Sc2MnGa (P4/mbm) was studied in ML-r²SCAN, where its R(633 nm) equals 46.6 %.

TmRhB4 (Pbam) was studied in ML-r²SCAN, where its lowest bulk plasmon energy equals 21.4 eV.

Within ML-r²SCAN, orthorhombic Ca5CePd6 (Cmmm) is found to have an energy width ΔE of the hyperbolic window of 0.000 eV.

Within ML-r²SCAN, trigonal Zr2Ni6Ge3 (P31m) is found to have a L* value of 77.0.

MgV6Ga2NiIr (P-3m1) was studied in ML-r²SCAN, where its vF,rms equals 1.96 ×10⁵ m/s.

LiYHPO3 (C2) was studied in ML-r2SCAN+rVV10 and r2SCAN, where its maximum energy harvesting figure of merit equals 1.31 GPa.

Within ML-r²SCAN, rhombohedral MgZrSn2 (R-3m) is found to have a DOS(EF) of 0.381 per eV per atom.

tetragonal PtSi3P4 (I-42m) was studied in ML-HSE, where its index of refraction equals 3.83.

Within ML-r²SCAN, SeO3 (P21/c) is found to have an estimated bandgap volume deformation potential αV of -1.01 eV.

orthorhombic LaYbAl5Pt (Pmma) was studied in ML-r²SCAN, where its ρ_calc equals 6.59 g/cc.

Within ML-r²SCAN, Y2Ir4Sn3Sb (P-4m2) is found to have an electrical resistivity times electron MFP of 22.9 ×10⁻¹⁶ Ω m².

La3BiO6 (Ia-3) was studied in ML-r²SCAN, where its E_coh per atom equals 6.17 eV per atom.